Machine-learning estimates for materials that may not exist

Compound  Space group  System  Method  Result
HoGaSeO6  P-31c  at 300 K  ML-r2SCAN meta-GGA  isotopically pure lattice thermal conductivity 10 W/mK
CsH$_3$V$_2$O$_6$  P-1  at 300 K  ML-r2SCAN meta-GGA  isotopically pure lattice thermal conductivity 1.4 W/mK
MnV$_2$Se$_2$I$_2$  R-3m  temperature: 300  ML-r2SCAN+rVV10  direction-averaged phonon thermal conductivity of the isotopically pure crystal at 300 K from the Boltzmann transport equation with r2SCAN 5 W/mK
Cs$_2$AgVTeS$_3$  Cc  temperature: 300  ML-r2SCAN meta-GGA  direction-averaged phonon thermal conductivity of the isotopically pure crystal at 300 K from the Boltzmann transport equation with r2SCAN 0.31 W/mK
NaLiPuS$_3$  P2$_1$/m  -  ML-r2SCAN+rVV10  direction-averaged phonon thermal conductivity of the isotopically pure crystal at 300 K from the Boltzmann transport equation with r2SCAN 2.0 W/mK
RaSe3  P-421m  temperature: 300  ML-r2SCAN+rVV10  direction-averaged phonon thermal conductivity of the isotopically pure crystal at 300 K from the Boltzmann transport equation with r2SCAN 1.2 W/mK
BaZn4O5  P21  temperature: 300  ML-r2SCAN meta-GGA  direction-averaged phonon thermal conductivity of the isotopically pure crystal at 300 K from the Boltzmann transport equation with r2SCAN 2.8 W/mK
SbAgSe$_2$  P2$_1$/c  at 300 K  ML-r2SCAN+rVV10  isotopically pure lattice thermal conductivity 0.6 W/mK